These calculated values have been blurred a little, so none is exact

approximate HSE06 gives Al substituting for Si paired with a missing Si atom in diamond cubic Si (Fd-3m) a fixed-charge binding energy for Al_Si(-1) + v_Si(0) → Al_Si–v_Si(-1) of 1.53 eV.

approximate HSE06 predicts that Mg on Zr's site next to interstitial F in baddeleyite (ZrO2) (remark: Mg_Zr–F_i can rearrange into a lower defect; F_i can rearrange into a lower defect) has a binding energy (positive if they attract) (Fermi level at the conduction band's bottom) of -0.21 eV.

approximate HSE06 gives the 1NN complex of a single As atom replacing Si with one N atom in an interstitial position in 4H-SiC (P63mc) (remark: N_i can rearrange into a lower defect) a binding energy for all-neutral constituents of 1.67 eV.

approximate HSE06 gives the Al_Hf-Lu_Hf complex in monoclinic HfO2 (remark: the host may rearrange around Al_Hf–Lu_Hf(0)) a binding energy, neutral complex from neutral partners of 1.65 eV.

approximate HSE06 predicts that a nearest-neighbor pair of zinc at an aluminum site and a titanium atom occupying an aluminum site in α-Al2O3 (R-3c) has a Fermi-level-dependent binding energy at the conduction band's bottom of -0.51 eV.

approximate HSE06 predicts that the Fe_Ga-H_i complex in beta-Ga2O3 (C2/m) has a binding energy (positive if they attract) (Fe_Ga(0) + H_i(+1) → Fe_Ga–H_i(+1)) of -0.19 eV.

approximate HSE06 gives an O vacancy beside Si at a Hf site in Hf0.5Zr0.5O2 in hafnia's polar orthorhombic form, with Hf and Zr in alternate (001) planes a binding energy of the pair in charge state 0 of 0.47 eV.

approximate HSE06 predicts that the Nb_Mo-Se_S complex in 2H-MoS2 (P63/mmc) has a binding energy with pair and constituents neutral of 0.42 eV.